Crystal  Space group  System  Functional  Remark  Result
rhombohedral RbLaS₂(0001)/tetragonal Sr₃Ti₂O₇(001) heterojunction  -  -  ML-r²SCAN+rVV10 with HSE06 band edges  -  valence band step from Sr$_3$Ti$_2$O$_7$ to RbLaS$_2$ 1.41 eV
Ti  P6/mmm  dilute Pt solute  ML-r2SCAN meta-GGA  -  heat of solution ΔH$_{sol}$ from the pure element -1.81 eV
Sn$_2$Ni$_2$Cu$_2$Se$_7$O  P3m1, #156  -  ML-HSE06 hybrid DFT  -  predicted bandgap 0.00 eV
amorphous Ta47Al38Mg15 oxynitride with 5% N  -  -  ML-r2SCAN meta-GGA  a learned potential made the glass  static dielectric constant 13.8
Rb3Cu2F7  I4/mmm  -  ML-r2SCAN meta-GGA  -  ΔH$_f$ -2.46 eV atom⁻¹
LaSc$_2$N$_3$ (lanthanum scandium nitride)  P4/mnc, #128  -  ML-r2SCAN meta-GGA  -  conduction-band effective mass 0.35 m0
junction between GaAs and Zn$_{0.8125}$Mg$_{0.1875}$S$_{0.4375}$Se$_{0.5625}$ on GaAs(001)  -  -  ML-HSE06+SOC  this method failed a lab check  valence band step from Zn$_{0.8125}$Mg$_{0.1875}$S$_{0.4375}$Se$_{0.5625}$ to GaAs 1.27 eV
NiAl(110) on WO$_3$(−101)  -  -  ML-r²SCAN+rVV10 with HSE06 band edges  -  φ$_{Bn}$ -0.09 eV
In$_{26}$MoSbP$_{26}$(110) surface  F-43m, #216  -  ML-r²SCAN+rVV10  -  surface energy 0.79 J/m2
Mg$_8$RhGe$_2$ (magnesium rhodium germanide)  C2/m, #12  -  ML-r2SCAN meta-GGA  -  predicted bandgap 0.00 eV
Cu$_{13}$Pt$_9$W$_3$Au intermetallic  P4mm, #99  -  ML-r2SCAN meta-GGA  -  orientation-averaged linear expansion coefficient α(300 K) 10.7 ppm/K
TaO$_2$(100)/YNiSb(100)  -  -  ML-r²SCAN+rVV10  this method failed a lab check  work of separation per unit area 1.46 J/m2
Sr$_2$ZnSnS$_5$ (strontium zinc tin sulfide)  Cmc2$_1$, #36  Al atom occupying a Zn lattice site (Al$_{\mathrm{Zn}}$), at the defect's most favorable μ limit  ML-r²SCAN+rVV10 with HSE06 band edges  further charges may be stable  E$_{form}$ (E$_F$ at midgap) -0.31 eV
RbIn5I6  C2/m  -  ML-r²SCAN+rVV10  -  predicted bandgap 1.74 eV
BaAgSb(10-12)/TaAs(001)  -  -  ML-r²SCAN+rVV10  this method failed a lab check  work of separation per unit area 2.38 J/m2
Tl in Cu at 450 K  -  -  ML-r2SCAN meta-GGA  -  intergranular segregation free energy -0.76 eV
junction between In$_{0.1875}$Ga$_{0.8125}$As$_{0.375}$P$_{0.625}$ and In$_{0.375}$Al$_{0.4375}$Ga$_{0.1875}$P on Ge(110)  -  -  ML-HSE06+SOC  this method failed a lab check  conduction band step from In$_{0.1875}$Ga$_{0.8125}$As$_{0.375}$P$_{0.625}$ to In$_{0.375}$Al$_{0.4375}$Ga$_{0.1875}$P 0.07 eV
C6H16BrN  P21  (021) surface  ML-r2SCAN meta-GGA  -  surface energy 0.09 J/m2
β-Al0.75In0.5Ga0.75O3/β-AlIn0.25Ga0.75O3 on β-Al0.5In0.5GaO3(010)  -  -  an ML model of a dielectric-dependent hybrid+SOC  this method failed a lab check  valence band step from β-AlIn$_{0.25}$Ga$_{0.75}$O$_3$ to β-Al$_{0.75}$In$_{0.5}$Ga$_{0.75}$O$_3$ 0.08 eV
InLiP$_2$O$_7$  P2$_1$, #4  -  ML-r2SCAN meta-GGA  -  conduction-band effective mass 0.56 m0
ScCsGeSe$_4$(103) surface  I-4, #82  -  ML-r²SCAN+rVV10  -  valence band maximum below the vacuum level 5.53 eV
Mn$_3$Sc$_2$Te$_9$P$_7$  P-6, #174  -  ML-r2SCAN meta-GGA  -  ΔH$_f$ -0.43 eV atom⁻¹
amorphous S oxynitride with 23% N  -  -  ML-r2SCAN meta-GGA  a learned potential made the glass  predicted band gap including tail states 3.07 eV
Mn2B2PbCO3F10  P-1  -  ML-r²SCAN+U  -  hole mass 16.1 m0